Surrogate-model predictions for real and hypothetical materials (not first-principles results)

1. orthorhombic AlGaN2(010) [wurtzite (10-10)] with an orthorhombic Ca2Ge(011) overlayer, fit 2: ML-r2SCAN+rVV10 (remark: this method failed a lab check) ideal work of separation 1.8 J m-2
2. orthorhombic CsS(101) with a cubic BaS(100) overlayer: ML-r2SCAN+rVV10 (remark: this method failed a lab check) ideal work of separation 0.3 J m-2
3. orthorhombic MoO3(100) with a cubic KBr(100) overlayer: ML-r2SCAN+rVV10 (remark: this method failed a lab check) ideal work of separation 0.1 J m-2
4. hexagonal BaNiO3(10-10) with a γ′-Cu3Al(100) overlayer: ML-r2SCAN+rVV10 (remark: this method failed a lab check) ideal work of separation 1.2 J m-2